Machine-learning estimates, not calculations

{"compound": "SiGe (110) (F-43m) on top of HfSe3 (001) (P2_1/m)", "method": "ML-predicted r²SCAN+rVV10", "work of separation [J/m²]": 0.5}